Task: estimate the ML-r2SCAN+rVV10 result for C$_{12}$H$_{12}$CoN$_8$(010) surface (P2$_1$/c) (from the bulk band edges).
Answer: valence band maximum below the vacuum level 5.16 eV

Task: estimate the ML-r2SCAN+rVV10 result for IrSn$_{15}$Te$_{16}$ (Im$\bar{3}$m).
Answer: estimated energy band gap 0.00 eV

Task: estimate the ML-r2SCAN result for Zn$_2$Cd$_3$GeTe$_3$Pt$_3$(100) surface (P$\bar{1}$).
Answer: E$_{ads}$ of NH$_3$ (r2SCAN) -0.86 eV

Q: What does ML-HSE06 give for MnSn$_4$S$_8$ (C2/m)?
A: The estimated energy band gap is 0.00 eV.